Within ML-r2SCAN, La3Fe8Co4Cu3Te6Se12 [P-1] is found to have a mean lattice thermal conductivity with one isotope of each element at 300 K by the Boltzmann equation in r2SCAN of 0.8 W/(m K).

Within ML-r2SCAN+rVV10, Cs4Na4P2S [Pm] (T/K = 300) is found to have an isotopically pure lattice thermal conductivity of 0.6 W/(m K).

terbium sesquiselenide (Tb2Se3) [I213] (T/K = 300) was studied in ML-r2SCAN, where its isotopically pure lattice thermal conductivity equals 1.5 W/(m K).

Within ML-r2SCAN, Ba2MnS3 [Pnma] (T/K = 300) is found to have an isotopically pure lattice thermal conductivity of 2.4 W/(m K).

AgZnInTe3 [Cm] (temperature: 300) was studied in ML-r2SCAN+rVV10, where its mean lattice thermal conductivity with one isotope of each element at 300 K by the Boltzmann equation in r2SCAN equals 2.4 W/(m K).

MnFePo2 [Pccm] was studied in ML-r2SCAN+rVV10, where its mean lattice thermal conductivity with one isotope of each element at 300 K by the Boltzmann equation in r2SCAN equals 1.8 W/(m K).

LiIn3GaAs3TeS [Imm2] (temperature: 300) was studied in ML-r2SCAN+rVV10, where its mean lattice thermal conductivity with one isotope of each element at 300 K by the Boltzmann equation in r2SCAN equals 8 W/(m K).

Within ML-r2SCAN+rVV10, Rb3Cr2Br9 [P63/mmc] (at 300 K) is found to have an isotopically pure lattice thermal conductivity of 0.4 W/(m K).

Within ML-r2SCAN, lithium hexafluoroniobate (LiNbF6) [R-3] (T/K = 300) is found to have an isotopically pure lattice thermal conductivity of 1.4 W/(m K).

Within ML-r2SCAN, cobalt(II) aluminate (CoAl2O4) [P3m1] (T/K = 300) is found to have an isotopically pure lattice thermal conductivity of 23 W/(m K).

Within ML-r2SCAN+U+rVV10, potassium tetrachloridoferrate(III) (KFeCl4) [Pnna] (T/K = 300) is found to have an isotopically pure lattice thermal conductivity of 0.5 W/(m K).

Ca9Pm4Rh3O24 [R-3c] (at 300 K) was studied in ML-r2SCAN+U, where its isotopically pure lattice thermal conductivity equals 2.2 W/(m K).

Within ML-r2SCAN+rVV10, Ba2Cu2ThSe5 [C2/m] is found to have a mean lattice thermal conductivity with one isotope of each element at 300 K by the Boltzmann equation in r2SCAN of 1.8 W/(m K).

HfGa2Cu4Se5S2 [Cm] (T/K = 300) was studied in ML-r2SCAN, where its isotopically pure lattice thermal conductivity equals 3.2 W/(m K).

Within ML-r2SCAN, LaBO2S [C2/m] (T/K = 300) is found to have an isotopically pure lattice thermal conductivity of 4 W/(m K).

NdWN3 [R3c] was studied in ML-r2SCAN+rVV10, where its mean lattice thermal conductivity with one isotope of each element at 300 K by the Boltzmann equation in r2SCAN equals 8 W/(m K).